Approximate values: calculated results with some random noise added.

The value we adopt for the approximate r²SCAN Em along [0 1 0] of vacancy-mediated In diffusion on the Ti sublattice in anatase TiO2 (I4_1/amd, 5- charge state) (remark: The guest and the vacancy have formal charges of one sign, so they may repel, and be kept together only by the definition) is 2.19 eV.
We consider P migration by the interstitial mechanism in In2O3 (Ia-3, bixbyite, charge +5) (remark: r2SCAN's barrier changed by -0.57 eV from the smaller supercell to the larger, so it may not be converged in the cell's size), for which the approximate r²SCAN migration barrier for 3D diffusion is 2.2 eV.
The approximate HSE06 value of the migration barrier for 3D diffusion for Zn migration by the interstitial mechanism in SiC (F-43m, 3C, charge +2) is 1.96 eV.
The approximate r²SCAN result for the Em along [0 1 0] of Ta diffusing interstitially in θ-Al2O3 (C2/m, 5+ charge state) (remark: r2SCAN's barrier changed by +0.77 eV from the smaller supercell to the larger, so it may not be converged in the cell's size; In r2SCAN a form with the displaced host atom further from the guest, or the host further rearranged, lies up to 0.3 eV below the lowest compact form; The r2SCAN search in 240 sites also met a path whose top is at only about 2.1 eV) is about 2.77 eV.
Going by approximate r²SCAN, the migration barrier for 3D diffusion for Ag migration by the interstitial mechanism in ZrO2 (P21/c, monoclinic, charge +2, unpaired electrons: 1) should be 2.6 eV.
In the approximate r²SCAN description of vacancy-mediated S diffusion on the N sublattice in orthorhombic Si2N2O (Cmc2_1, 2+ charge state) (remark: At the highest saddle the closed shell isn't the lowest electronic state), the Em along [0 0 1] is about 4.76 eV.
If approximate r²SCAN is used for Zn migration by the interstitial mechanism in YOF (R-3m, rhombohedral, charge +2), the resulting migration barrier within the (0 0 1) plane is about 2.35 eV.
Method: approximate r²SCAN; property: migration barrier for 3D diffusion; structure: vacancy-mediated Ge diffusion on the Zr sublattice in rock-salt ZrN (Fm-3m); value: 2.80 eV.
For the migration barrier within the (0 0 1) plane of vacancy-mediated F diffusion on the O sublattice in wurtzite ZnO (P6_3mc, 3+ charge state) (remark: The guest and the vacancy have formal charges of one sign, so they may repel, and be kept together only by the definition; The lowest form's or the saddle's largest moves, in the smaller cell and then in HSE06, add up to over 0.8 Å, so HSE06's value is less sure), approximate HSE06 yields 1.64 eV.
Modelling Pd diffusing interstitially in rhombohedral LiTaO3 (R3c, neutral charge state) (remark: In r2SCAN a form with the displaced host atom further from the guest, or the host further rearranged, lies up to 0.4 eV below the lowest compact form) with approximate r²SCAN, one finds that the migration barrier within the (0 0 1) plane is 0.94 eV.
Note that the approximate r²SCAN migration barrier within the (0 0 1) plane for Ni diffusing interstitially in hexagonal BN (P6_3/mmc, neutral charge state) is about 0.4 eV.
With the approximate HSE06 functional, the migration barrier within the (0 0 1) plane for C diffusing interstitially in hexagonal BN (P6_3/mmc, neutral charge state, unpaired electrons: 2) works out to about 0.73 eV.
The migration barrier for 3D diffusion that approximate HSE06 assigns to Co migration by the interstitial mechanism in SiC (F-43m, 3C, charge +1, unpaired electrons: 2) is 2.2 eV.
The approximate r²SCAN migration barrier within the (0 0 1) plane for Zn migration by the interstitial mechanism in YOF (R-3m, rhombohedral, charge 0) is 0.93 eV.
The entry for vacancy-mediated O diffusion on the S sublattice in zinc-blende ZnS (F-43m, 2+ charge state) records the approximate r²SCAN migration barrier for 3D diffusion as 1.15 eV.
Turning to Pd diffusing interstitially in hexagonal BN (P6_3/mmc, neutral charge state), the approximate HSE06 migration barrier within the (0 0 1) plane amounts to about 0.0 eV.
